Calculated results with some random noise added

rutile TiO$_{2}$, vacancy-assisted diffusion of substitutional La on Ti sites, net charge -5 by approximate r2SCAN (remark: The guest and the vacancy have formal charges of one sign, so they may repel, and be kept together only by the definition) -> ΔE$_{m}$ for 3D migration 2.35 eV
3C-SiC, vacancy-assisted diffusion of substitutional Ga on Si sites, doubly negative, unpaired electrons: 3 by approximate r2SCAN (remark: The lowest form has the vacancy as far from the guest as the definition allows, so they may repel, and be kept together only by the definition; If the spin changes on the way, to 1 unpaired electrons, the barrier in r2SCAN could be as low as 3.69 eV; If the spin changes on the way, to 1 unpaired electrons, the barrier in HSE06 could be as low as 3.60 eV) -> ΔE$_{m}$ for 3D migration 4.01 eV
monoclinic HfO$_{2}$, migration of the W interstitial, doubly positive by approximate r2SCAN (remark: The program warned of excitonic_instability at the lowest form or on the highest hop, so an electronic state may not be the lowest; At the highest saddle the closed shell isn't the lowest electronic state; If the spin changes on the way, to 2 unpaired electrons, the barrier in r2SCAN could be as low as 2.65 eV; If the spin changes on the way, to 2 unpaired electrons, the barrier in HSE06 could be as low as 2.78 eV) -> barrier to migration in the [1 0 1] direction 3.37 eV
α-quartz GeO$_{2}$, migration of the H interstitial, singly positive by approximate r2SCAN -> ΔE$_{m}$ for 3D migration 0.23 eV
AlAs, migration of the S interstitial, net charge 0 by approximate r2SCAN -> ΔE$_{m}$ for 3D migration 1.04 eV
GaAs (F-43m), Si migration by the interstitial mechanism, zinc-blende, charge +2 by approximate r2SCAN -> ΔE$_{m}$ for 3D migration 0.94 eV
WSe2 (P63/mmc), N migration by the vacancy mechanism, bulk 2H, on Se's site, paired with a vacancy of Se, charge -1 by approximate r2SCAN -> migration barrier in the (0 0 1) plane 2.41 eV
β-Si$_{3}$N$_{4}$, migration of the B interstitial, singly negative by approximate HSE06 -> barrier to migration in the [0 0 1] direction 1.3 eV
zircon-type HfSiO$_{4}$, vacancy-assisted diffusion of substitutional N on O sites, singly positive by approximate HSE06 (remark: In r2SCAN a form with the empty site further from the guest, or the host further rearranged, lies up to 0.4 eV below the lowest compact form) -> barrier to migration in the [1 0 0] direction 2.2 eV
ZnSe, migration of the Ag interstitial, singly positive by approximate HSE06 -> ΔE$_{m}$ for 3D migration 0.36 eV
ZnS (F-43m), Sn migration by the vacancy mechanism, zinc-blende, on Zn's site, paired with a vacancy of Zn, charge 0 by approximate HSE06 -> ΔE$_{m}$ for 3D migration 1.4 eV
Ge, vacancy-assisted diffusion of substitutional O on Ge sites, net charge 0 by approximate r2SCAN (remark: At the lowest form or the saddle a carrier is only weakly bound, and spreads over much of the supercell) -> ΔE$_{m}$ for 3D migration 1.12 eV